Machine-learning estimates, not calculations

1. zinc-blende SiGe [F-43m], Co on Si's site next to Mg on Ge's site, an ordered alloy: surrogate HSE06 stabilization energy of the pair in Co_Si(+1) + Mg_Ge(-2) → Co_Si–Mg_Ge(-1) 1.18 eV
2. m-HfO2, Nb substituting for Hf directly beside Nb occupying one Hf site: ML-predicted HSE06 binding energy for E_F pinned at mid-gap -0.13 eV